The numbers that follow are not calculations or measurements: all are machine-learned estimates of what the specified method would give. Some random noise has been added.

Entry for a layer of Sn(100) on a substrate of C54-structured TiSi$_2$(001) with chlorine at an areal density of 6.8 nm^-2 sandwiched between them (remark: not checked against measurements): ML-estimated r²SCAN relaxed work of adhesion = 0.0 J m⁻².
The ML-estimated r²SCAN number for the work of separation (relaxed, with the impurity staying on whichever surface gives the lower energy) of the Sb(0001)/Ti-terminated Ti$_2$SnC(0001) junction incorporating hydrogen at a dose of 4.8e14 cm^-2 (remark: not checked against measurements) is about 1.5 J m⁻².
The ML-estimated r²SCAN+rVV10 relaxed separation energy per unit area for the Au(111)/PdSi(111) stack with oxygen at 9.0 atoms per nm² between the layers (remark: this method has passed no lab check, and failed one on pairs that react) is 0.8 J m⁻².
In this work, the relaxed work of separation (cost per unit area of detaching the film, with the impurity on the more favourable face) for Fe(110) on NaCl(110) with 4.6 atoms of magnesium per square nanometre between them (remark: not checked against measurements) at the ML-estimated r²SCAN level is 0.5 J m⁻².
The relaxed separation energy per unit area for the Pt(001)-on-Re-terminated ReB$_2$(0001) interface carrying titanium at a dose of 6.9e14 cm^-2 (remark: this method has passed no lab check, and failed one on pairs that react), according to ML-estimated r²SCAN+rVV10, is 5.0 J m⁻².
Question: For the interface between Cd(0001) and polar orthorhombic hafnia-structured HfO$_2$(110) containing silicon at a dose of 6.2e14 cm^-2 (remark: not checked against measurements), what is the relaxed film-substrate work of separation in ML-estimated r²SCAN? Answer: 0.7 J m⁻².
ML-estimated r²SCAN predicts the work of adhesion (energy per area to part the interface into relaxed surfaces, leaving the impurity where the energy is lower) for NiAl(110) on rock salt-structured TaN(110) with a sheet density of 7.3e14 manganese atoms per cm² where the two meet (remark: not checked against measurements) to be 3.5 J m⁻².
For the Ru(0001)-on-B-terminated VB$_2$(0001) interface carrying 9.3 carbon atoms per square nanometre (remark: this method has passed no lab check, and failed one on pairs that react), we find the ML-estimated r²SCAN+rVV10 work of separation (relaxed, with the impurity staying on whichever surface gives the lower energy) to be about 4.15 J m⁻².
